Calculated results with some random noise added

Ag atom at an interstitial site in charge state +1 in AlN in P63mc (wurtzite) was studied in approximate HSE06, where its rate-limiting migration barrier (within the (0 0 1) plane) equals 0.72 eV.

The C_O substitutional defect directly beside an empty O lattice site in α-Al2O3 in R-3c was studied in approximate HSE06 (remark: C_O–v_O(+5) can rearrange into a lower defect; C_O–v_O(+5) may not be converged), where its binding energy (positive if they attract) (C_O(+3) + v_O(+2) → C_O–v_O(+5)) equals -1.51 eV.

Within approximate HSE06, the 1NN complex of Hf at a site normally held by Zr with the F_O substitutional defect in baddeleyite (ZrO2) is found to have a binding energy with pair and constituents neutral of -0.55 eV.

Within approximate HSE06, Zr occupying one Y site and Hf on the Y sublattice on neighbouring sites in cubic Y2O3 in Ia-3 is found to have a transition level above valence band (0/-1) of 5.52 eV.